# Machine-learning estimates for real and hypothetical materials

Formula  Space group  Functional  Interband part of Im ε(ω) at a photon energy of 0.5 eV
Pr3YNi2Ge6  I-4  ML-r2SCAN meta-GGA  51
Hf2RhIr  Cmcm  ML-r2SCAN meta-GGA  43.9
BaPt2Cu  R3m  ML-r2SCAN meta-GGA  20.1
LaIrPtGa2  P4/nmm  ML-r2SCAN meta-GGA  60
Y3Au4Ga7  C2/m  ML-r2SCAN meta-GGA  76
HfZrNi4Sn2  P-6m2  ML-r2SCAN meta-GGA  27.6
La2Pd4SnSi3  P3121  ML-r2SCAN meta-GGA  67
Mg4NbAl2Ge  P21/m  ML-r2SCAN meta-GGA  35.4
MgPd2Pb2  P4/mbm  ML-r2SCAN meta-GGA  66
Y10Ni15Ge20Os2Pd3  P-4m2  ML-r2SCAN meta-GGA  64
Nb3GaC  Cmcm  ML-r2SCAN meta-GGA  55
TaMnPt4  C2/m  ML-r2SCAN meta-GGA  49